Estimated by a model fitted to DFT

| Crystal | Theory | Remark | Result |
|---|---|---|---|
| Pca2₁ ZrO₂ (110)/Pnma ScAlO₃ (001) interface | ML-estimated r2SCAN+rVV10 | - | work of separation per unit area 2.33 J m⁻² |
| P6₃/mmc Sr (0001)/P6₃mc ZnS (101̄0) interface | ML-estimated r2SCAN+rVV10 | this method failed a lab check: work of separation | work of separation per unit area 1.29 J m⁻² |
| P6₃/mmc PtSn (101̄1)/I4/mcm Co₂B (101) interface | ML-estimated r2SCAN+rVV10 | - | work of separation per unit area 3.15 J m⁻² |
| P63/mmc Hf(0001) on Pmn21 TaIrTe4(001) | ML-estimated r2SCAN+rVV10 | - | work of separation per unit area 1.7 J m⁻² |
| Be(0001) on Nb2C(01−12) (anti-CdI2 structure) | ML-estimated r2SCAN+rVV10 | this method has passed no lab check, and failed one on pairs that react | interface separation energy 3.2 J m⁻² |
| P-3m1 SrZn2As2(10-11) on P4/nmm LaSF(001) | ML-estimated r2SCAN+rVV10 | - | work of separation per unit area 0.77 J m⁻² |
| I4̄2d AgAlSe₂ (103)/P6₃mc AlN (101̄0) interface | ML-estimated r2SCAN+rVV10 | - | work of separation per unit area 0.88 J m⁻² |
| Fm-3m TaN(100) on I4/mcm Zr2Ni(110) | ML-estimated r2SCAN+rVV10 | - | work of separation per unit area 3.26 J m⁻² |